ML estimates for possibly hypothetical materials (not simulated directly)

crystal & theory & remark & electron barrier height [eV] \\
\hline
1L-MoSSe (Se side down) on an Y (0001) electrode & ML-r2SCAN+rVV10 with HSE06 band edges & this method failed a lab check & 0.63 \\
monolayer WS2 on Ir(111) & ML-r2SCAN+rVV10 with HSE06 band edges & this method failed a lab check & 0.86 \\
monolayer SnS on TiC(100) & ML-r2SCAN+rVV10 with HSE06 band edges & this method failed a lab check & 1.35 \\
1L-BiOBr on an As (0001) electrode & ML-r2SCAN+rVV10 with HSE06 band edges & this method failed a lab check & -0.14 \\
1L-GaS on a Pt₃Sn (111) electrode & ML-r2SCAN+rVV10 with HSE06 band edges & this method failed a lab check & 1.18 \\
1L-Bi₂Se₃ on a ZrSiSe electrode & ML-r2SCAN+rVV10 with HSE06 band edges & this method failed a lab check & -0.42 \\
1L-PbI₂ on a Ru (101̄0) electrode & ML-r2SCAN+rVV10 with HSE06 band edges & this method failed a lab check & 0.20 \\
1L-ZrSe₃ on a RhTe₂ electrode & ML-r2SCAN+rVV10 with HSE06 band edges & this method failed a lab check & 0.54 \\
1L-ZrS₃ on an AuIn₂ (111) electrode & ML-r2SCAN+rVV10 with HSE06 band edges & this method failed a lab check & 0.10 \\
monolayer ZrS2 on Au(110) & ML-r2SCAN+rVV10 with HSE06 band edges & this method failed a lab check & 0.33 \\
monolayer HfSe2 on IrTe2 & ML-r2SCAN+rVV10 with HSE06 band edges & this method failed a lab check & 0.30 \\
monolayer WSe2 on Mo(100) & ML-r2SCAN+rVV10 with HSE06 band edges & this method failed a lab check & 0.67 \\
1L-MoTe₂ on a 1T-TaSe₂ electrode & ML-r2SCAN+rVV10 with HSE06 band edges & this method failed a lab check & 1.08 \\
1L-PdS₂ on a NbN (100) electrode & ML-r2SCAN+rVV10 with HSE06 band edges & this method failed a lab check & 0.80 \\
1L-GaS on a Cr (100) electrode & ML-r2SCAN+rVV10 with HSE06 band edges & this method failed a lab check & 1.57 \\
1L-SnSe on a NbSe₂ electrode & ML-r2SCAN+rVV10 with HSE06 band edges & this method failed a lab check & 1.55 \\
1L-HfS₂ on a HfN (100) electrode & ML-r2SCAN+rVV10 with HSE06 band edges & this method failed a lab check & 0.22 \\
1L-GeSe on a PtTe electrode & ML-r2SCAN+rVV10 with HSE06 band edges & this method failed a lab check & 1.42 \\
1L-ZrSe₂ on a Zn (101̄0) electrode & ML-r2SCAN+rVV10 with HSE06 band edges & this method failed a lab check & 0.26 \\
monolayer GaS on TaN(110) & ML-r2SCAN+rVV10 with HSE06 band edges & this method failed a lab check & 1.17 \\
1L-MoSSe (Se side down) on a Ti₂CCl₂ electrode & ML-r2SCAN+rVV10 with HSE06 band edges & this method failed a lab check & 1.10 \\
monolayer GeS on Ag(100) & ML-r2SCAN+rVV10 with HSE06 band edges & this method failed a lab check & 0.78 \\
1L-WSe₂ on a TiS₂ electrode & ML-r2SCAN+rVV10 with HSE06 band edges & this method failed a lab check & 1.91 \\
1L-MoTe₂ on a TaS₂ electrode & ML-r2SCAN+rVV10 with HSE06 band edges & this method failed a lab check & 1.43 \\